Estimates, from a fitted model

# ML-estimated bulk modulus K [GPa]; ML-estimated thermal conductivity [W/(cm K)]; ML-estimated elastic modulus E [GPa]; ML-estimated Debye temperature Θ_D [K]
cubic Cu0.8Ag0.2I (F-43m, #216): 34.1, 0.0076, 34, 151
Ni(BH4)2: 19.3, 0.0443, 27, 360
WC3: 350, 1.14, 613, 770
Li3ScH6: 37.2, 0.0452, 90, 721
TiIn0.95Sb0.05: 100, 0.119, 140, 324
tetragonal La0.4Gd0.6S1.95 (P4/nmm, #129): 77, 0.0137, 90, 300
Zn0.74Fe0.18Mg0.08Al1.95V0.04O4: 207, 0.074, 260, 739
CsAs3: 12.2, 0.0098, 17, 131
DyZr2BO7: 178, 0.0208, 220, 537
Fe3Cu3Cl2O6: 73, 0.0428, 80, 322
Cl2Mg3O5W: 51, 0.0223, 68, 334
AsSe2: 17.0, 0.0168, 28, 166
HoAl10V2: 106, 0.076, 190, 545
HfCo3: 179, 0.311, 170, 322
InGa2Sb3: 54, 0.072, 70, 242
Ni7Si3: 195, 0.231, 200, 438